Compound	Symmetry	Method	ħω_p [eV]
Sc₂V₃Ru	R-3m	ML-r2SCAN	3.16
La₉AlTeAsS₆	Pmma	ML-r²SCAN+rVV10	3.03
ordered Sr₀.₇₅Ca₀.₂₅Si₂	R32	ML-r2SCAN	1.17
MoIrAl₃	R-3m	ML-r2SCAN	3.89
Zr₂Cu₂Ag	P4/mbm	ML-r2SCAN	3.23
MgPt5Au6	Cmmm	ML-r2SCAN	5.71
LaPdGe₂Sn	I4mm	ML-r2SCAN	4.41
Li2Pd5P3	C2/c	ML-r2SCAN	2.88